Neural-network predictions for known or invented materials (not first-principles results)

We ran ML-r2SCAN on Sc$_{3}$ZnAl$_{3}$Ge$_{2}$ (scandium zinc aluminum germanide) (P$\bar{6}$2m) and found that its wavelength of the reflectance dip is 480 nm.
When NiBSb$_{2}$ (I4/mmm) is calculated with ML-r2SCAN, the wavelength of the reflectance dip is 475 nm.
When BiPo$_{2}$O$_{6}$ (C2/c) is calculated with ML-r2SCAN, the wavelength of the reflectance dip is 637 nm.
When SmInFe4Pd5 (F-43m) is calculated with ML-r2SCAN, the wavelength of the reflectance dip is 499 nm.
When La$_{10}$Ge$_{3}$As$_{3}$ (P$\bar{6}$2m) is calculated with ML-r2SCAN, the wavelength of the reflectance dip is 539 nm.
We ran ML-r2SCAN on intermetallic Sc$_{25}$Cu$_{6}$Sn$_{25}$Rh$_{4}$ (P4/nmm) and found that its wavelength of the reflectance dip is 503 nm.
When Ca$_{3}$Pd$_{4}$P$_{4}$ (calcium palladium phosphide) (Pmmm) is calculated with ML-r2SCAN, the wavelength of the reflectance dip is 533 nm.
We ran ML-r2SCAN on HfGeTe (P4/nmm) and found that its wavelength of the reflectance dip is 622 nm.
When BaPd$_{5}$P$_{2}$ (barium palladium phosphide) (Immm) is calculated with ML-r2SCAN, the wavelength of the reflectance dip is 529 nm.
We ran ML-r2SCAN on intermetallic Zn$_{6}$GaSn$_{2}$ (Immm) and found that its wavelength of the reflectance dip is 551 nm.
We ran ML-r2SCAN on intermetallic NaCd$_{13}$ (Fm$\bar{3}$c) and found that its wavelength of the reflectance dip is 587 nm.
We ran ML-r2SCAN on Ti2Mo2In (P4/mbm) and found that its wavelength of the reflectance dip is 445 nm.
We ran ML-r2SCAN on intermetallic BaBi$_{2}$Pd$_{5}$ (I4/mmm) and found that its wavelength of the reflectance dip is 508 nm.
We ran ML-r2SCAN on Ga3RuIr2 (P-3m1) and found that its wavelength of the reflectance dip is 623 nm.
When intermetallic Mo$_{2}$Ir$_{6}$Ru$_{3}$W$_{4}$ (Amm2) is calculated with ML-r2SCAN, the wavelength of the reflectance dip is 639 nm.
We ran ML-r2SCAN+rVV10 on intermetallic ScMg$_{2}$Cs$_{2}$ (P$\bar{3}$m1) and found that its wavelength of the reflectance dip is 528 nm.